ML estimates for known or invented materials (not calculations)

Formula, Space group, Functional, Static dielectric constant
Sc10BrNb9O40, C2, ML-r2SCAN, 37.7
SrCaDy4O8, Pmc21, ML-PBE0, 21.2
Zr2Si3GeO12, C2/c, ML-r2SCAN, 12.2
BaMn2P2O8, "C2, no. 5", ML-r²SCAN+U, 9.9
Zr4ZnN6, "C2/m, no. 12", ML-HSE06, 56.1
SiGeO3, P-31m, ML-HSE06, 7.5
Al7Ge2P7, "R3m, no. 160", ML-r2SCAN, 10.7
RhRe2Rb4O12, "P43, no. 78", ML-r2SCAN, 11.7
VTaLi2O6, "R3, no. 146", ML-r2SCAN, 45.0
WIrSrKO6, "F-43m, no. 216", ML-r²SCAN+U, 20.6
BaCoOsO6, P312, ML-r²SCAN+U and HSE06, 14.2
Mg2PbO4, Pnma, ML-HSE06, 14.1
RhGaHfNaSe5, "C2/m, no. 12", ML-r²SCAN and r²SCAN+rVV10, 18.6
ZnIrCsH6, "P312, no. 149", ML-r2SCAN, 7.7
A-type Nd2O3, -, ML-PBE0, 20.4
Sr2GeO4, Pbam, ML-r2SCAN, 17.8
Co2C4S4N5, P-3, ML-r²SCAN+rVV10 and HSE06, 5.66
InYTe2, "P2/m, no. 10", ML-r²SCAN and r²SCAN+rVV10, 25.1
Bi3Hg2Be6Rb3O14, "P-1, no. 2", ML-r2SCAN, 9.6
ZnMgSe2, "I41md, no. 109", ML-r2SCAN, 7.8
Ca2SrAs2, "P1, no. 1", ML-r2SCAN, 14.5
WZrO5, "C2/m, no. 12", ML-r²SCAN and r²SCAN+rVV10, 18.5
C8H18N12, "P-1, no. 2", ML-r2SCAN, 4.06
Bi2NOF11, P1, ML-r²SCAN+rVV10 and HSE06, 7.6
NiTa4MgO12, "P4/m, no. 83", "ML-r²SCAN+U, with HSE06's ε∞", 31.6
Ag2Sc3Sr2Se4F7, "P-1, no. 2", ML-r2SCAN, 16.8
Al7InBiLa7O24, "P1, no. 1", ML-r²SCAN and r²SCAN+rVV10, 32.6
HgNi2SiSe3Te, "Cm, no. 8", ML-r2SCAN, 18.1
Ga4Zn6Tl2Te3Se12, "R3, no. 146", ML-r²SCAN and r²SCAN+rVV10, 12.0
Cu2CaO2, "I41/amd, no. 141", ML-PBE0, 18.7
MgZrO3, R3c, ML-HSE06, 17.6
SbTe9P3Au8Se3, Pbcm, ML-r²SCAN and r²SCAN+rVV10, 15.6